# Machine-learning estimates (not first-principles results)

ML-r2SCAN+rVV10 with HSE06 band edges gives cubic Rb$_2$PbCl$_6$(111) contacted by orthorhombic Zr$_2$Se(010) (remark: this method failed a lab check) an n-type SBH of -0.51 eV. ML-r2SCAN+rVV10 with HSE06 band edges predicts that rock-salt LiF(100) contacted by WC-type ZrTe(10$\bar{1}$0) (remark: this method failed a lab check) has an n-type SBH of 5.58 eV. ML-r2SCAN+rVV10 with HSE06 band edges gives hexagonal AlN(10$\bar{1}$0) contacted by B2 HoRh(110) (remark: this method failed a lab check; 4f levels left out) an n-type SBH of 2.69 eV. ML-r2SCAN+rVV10 with HSE06 band edges predicts that P63/mcm Zr5Si3(10-10) on R3m KNO3(11-20) (remark: this method failed a lab check) has an n-type SBH of 1.03 eV. ML-r2SCAN+rVV10 with HSE06 band edges predicts that Cmcm V2B3(010) on F-43m CdS(110) (remark: this method failed a lab check) has an n-type SBH of 0.06 eV. ML-r2SCAN+rVV10 with HSE06 band edges gives rhombohedral LaCuO$_2$(01$\bar{1}$2) contacted by tetragonal Nb$_4$N$_5$(100), coincidence cell 2 (remark: this method failed a lab check) an n-type SBH of 1.15 eV. ML-r2SCAN+rVV10 with HSE06 band edges predicts that cubic CdTe(100) contacted by bcc Nb(100) (remark: this method failed a lab check) has an n-type SBH of 0.28 eV. ML-r2SCAN+rVV10 with HSE06 band edges gives monoclinic Ga$_2$O$_3$(100) contacted by hexagonal Dy(0001) (remark: this method failed a lab check; 4f levels left out) an n-type SBH of -0.03 eV.